Surrogate-model predictions

With estimated r²SCAN, we obtain for diffusion of interstitial W in GaSb (gallium antimonide) (q=+1) a migration barrier of 0.94 eV.

With ML-estimated HSE, we obtain for diffusion of interstitial W in monoclinic zirconia (q=0) a migration barrier of 2.86 eV.

Calculations on diffusion of interstitial Co in monoclinic hafnium oxide (q=+3) with ML-HSE yield a migration barrier of 3.74 eV.

Calculations on diffusion of interstitial Hf in GaAs (gallium arsenide) (q=+4) with ML-predicted r²SCAN yield a migration barrier of 2.31 eV.